Rough figures, taken from calculations and perturbed at random.

Next is the (La_Zr + Sr_Zr) complex in baddeleyite (ZrO2), where approximate r2SCAN puts the relative energy of the most stable configuration found at 4.56 Å separation (q = -3, closest pair set to zero) at 0.0 eV.
The approximate r2SCAN prediction for the relative energy of the most stable configuration found at 3.64 Å separation (q = 0, closest pair set to zero) of Be on Al's site next to S on N's site in wurtzite AlN (P63mc) is 1.0 eV.
Next is the (C_O + Zr_Hf) complex in monoclinic HfO2 (P21/c), where approximate r2SCAN puts the relative energy of the most stable configuration found at 3.84 Å separation (q = -2, closest pair set to zero) at -0.1 eV.
For the (Ca_Hf + Ta_Hf) complex in m-HfO2, approximate r2SCAN gives the relative energy of the most stable configuration found at 4.54 Å separation (q = -1, closest pair set to zero) as 0.3 eV.
When Ga on Al's site next to Y on Al's site in alpha-Al2O3 (R-3c) is treated with approximate r2SCAN, the relative energy of the most stable configuration found at 3.85 Å separation (q = 0, closest pair set to zero) is -0.06 eV.
Estimated relative energy of the most stable configuration found at 2.95 Å separation (q = 0, closest pair set to zero) for the (Be_C + S_C) complex in C (Fd-3m) (approximate r2SCAN): about 2.65 eV.
Turning to the (Cl_O + Li_Zn) complex in zincite (ZnO), the approximate r2SCAN relative energy of the most stable configuration found at 3.23 Å separation (q = 0, closest pair set to zero) amounts to 0.4 eV.
For the (Cd_Ga + O_N) complex in wurtzite GaN, the approximate r2SCAN relative energy of the most stable configuration found at 3.73 Å separation (q = 0, closest pair set to zero) is about 0.8 eV.
We consider As on N's site next to In on Ga's site in wurtzite GaN (P63mc), for which the approximate r2SCAN relative energy of the most stable configuration found at 3.23 Å separation (q = 0, closest pair set to zero) is about -0.61 eV.
In the approximate r2SCAN description of the (Mg_C + S_C) complex in diamond (C), the relative energy of the most stable configuration found at 2.52 Å separation (q = 0, closest pair set to zero) is about 1.73 eV.
If you need the relative energy of the most stable configuration found at 4.61 Å separation (q = -1, closest pair set to zero) for the (N_S + W_Mo) complex in 2H-MoS2, approximate r2SCAN gives 0.01 eV.
The relative energy of the most stable configuration found at 3.69 Å separation (q = +1, closest pair set to zero) obtained with approximate r2SCAN for the (B_Si + V_O) complex in sinoite (Si2N2O) is 2.69 eV.
In the case of the (Hf_Al + Si_Al) complex in theta-Al2O3, the relative energy of the most stable configuration found at 4.31 Å separation (q = +2, closest pair set to zero) from approximate r2SCAN is about 0.04 eV.
Estimated relative energy of the most stable configuration found at 4.21 Å separation (q = 0, closest pair set to zero) for the (Al_Mg + Li_Mg) complex in rock-salt MgO (approximate r2SCAN): 0.4 eV.
We report the approximate r2SCAN relative energy of the most stable configuration found at 4.41 Å separation (q = +3, closest pair set to zero) for the (F_O + V_O) complex in argutite (GeO2) as about -0.25 eV.
With exchange and correlation described by approximate r2SCAN, the relative energy of the most stable configuration found at 3.79 Å separation (q = 0, closest pair set to zero) for the (F_O + N_O) complex in alpha-Al2O3 is about 0.22 eV.
Result for F on O's site next to Y on Hf's site in HfZrO4 (Pc, an ordered alloy), approximate r2SCAN level, relative energy of the most stable configuration found at 3.74 Å separation (q = 0, closest pair set to zero): 0.60 eV.
With approximate r2SCAN, the relative energy of the most stable configuration found at 4.01 Å separation (q = -2, closest pair set to zero) for the (Al_Ge + In_Ge) complex in Ge-I is -0.32 eV.
